Estimates for ideal, clean interfaces

ML-predicted r2SCAN+rVV10 gives the Li(110)–matlockite-type LaOCl(001) interface (remark: this method failed a lab check: a work of adhesion's change between two substrates) a work of separation (WoS) of 0.46 J m-2. ML-predicted r2SCAN+rVV10 gives a film of CoCr₂O₄(100) [Fd-3m] on CuInSe₂(110) [I-42d] a work of interfacial separation of 1.48 J m-2. ML-predicted r2SCAN+rVV10 gives a film of Ti₂AlC(0001) [P6₃/mmc] on InP(111)B [F-43m] (remark: this method failed a lab check: work of separation) a work of interfacial separation of 3.78 J m-2. ML-predicted r2SCAN+rVV10 predicts that a film of HfB₂(11-20) [P6/mmm] on KF(100) [Fm-3m] (remark: this method failed a lab check: work of separation) has a work of interfacial separation of 0.89 J m-2. ML-predicted r2SCAN+rVV10 gives a film of Cu(110) [Fm-3m] on CuGaS₂(110) [I-42d] (remark: this method failed a lab check: work of separation) a work of interfacial separation of 1.47 J m-2. ML-predicted r2SCAN+rVV10 gives Fm-3m Al(111) on I4/mmm NbGa3(101) a work of interfacial separation of 2.51 J m-2. ML-predicted r2SCAN+rVV10 predicts that P63/mmc Ti2GaN(10-10) on P-4m2 HgCdTe2(112) [zincblende (110)] (remark: this method failed a lab check: work of separation) has a work of interfacial separation of 1.07 J m-2. ML-predicted r2SCAN+rVV10 predicts that a film of NbPd₃(001) [I4/mmm] on ScGe₂(001) [Cmcm] has a work of interfacial separation of 3.5 J m-2. ML-predicted r2SCAN+rVV10 predicts that a film of BaSi₂O₅(100) [Pnma] on Bi₄Te₃(10-14) [R-3m] has a work of interfacial separation of 0.34 J m-2. ML-predicted r2SCAN+rVV10 predicts that a film of Mo₃Si(111) [Pm-3n] on Zn(0001) [P6₃/mmc] has a work of interfacial separation of 3.32 J m-2. ML-predicted r2SCAN+rVV10 predicts that Pm-3m HoRh(111) on R-3m NaHoS2(0001) (remark: this method failed a lab check: work of separation) has a work of interfacial separation of 1.35 J m-2. ML-predicted r2SCAN+rVV10 gives a film of Y₂BiO₂(103) [I4/mmm] on CaTi₂O₄(001) [Cmcm] a work of interfacial separation of 1.39 J m-2.